AlAs$_{1-x}$P$_x$ (x = 0.3125)–In$_x$Al$_{1-x}$P (x = 0.5) heterointerface (substrate: GaAs(001)); ML-HSE06 + spin-orbit coupling (remark: this method failed a lab check); electron barrier from the first layer into the second: 0.15 eV
Cr1 Na1 O8 S2 [No. 147]; ML-r²SCAN+U (remark: without LO-TO splitting); top optical phonon: 1275 cm-1
YNi on H-terminated diamond(111); ML-r2SCAN; interface energy: 0.00 J/m²
As2 Cu1 O13 Pb2 Y2 Zr1 [No. 12]; ML-r2SCAN; hole mass: 7.7 m_e